These calculated values have been blurred a little, so none is exact

{"formula": "β-Ga2O3", "case": "complex of a C_O substitution and chlorine at an oxygen site", "xc": "approximate HSE06", "binding energy (positive if they attract) (between neutral defects) [eV]": 0.57}
{"formula": "α-Al2O3", "case": "Ge_Al substitutional defect as a nearest neighbour of Zn occupying one Al site", "xc": "approximate HSE06", "pair binding energy (Ge_Al(+1) + Zn_Al(0) → Ge_Al–Zn_Al(+1)) [eV]": 0.08}
{"formula": "baddeleyite-type HfO2", "case": "C_O-H_i complex", "xc": "approximate HSE06", "remark": "C_O–H_i(+7) may not be converged; the host may rearrange around C_O(+6); C_O(+6) may not be converged", "binding energy at E_F = the host's own trapped hole's level [eV]": -2.24}
{"formula": "4H-SiC", "sg": "P63mc", "case": "Cl substituting for C and a vacant C site on neighbouring sites", "xc": "approximate HSE06", "remark": "Cl_C–v_C(+5) may not be converged", "binding energy (attraction positive) for Cl_C(+3) + v_C(+2) → Cl_C–v_C(+5) [eV]": -2.17}
{"formula": "wurtzite AlN", "case": "interstitial H atom next to substitutional Li on the Al site", "xc": "approximate HSE06", "binding energy for Li_Al(-1) + H_i(+1) → Li_Al–H_i(0) [eV]": 1.89}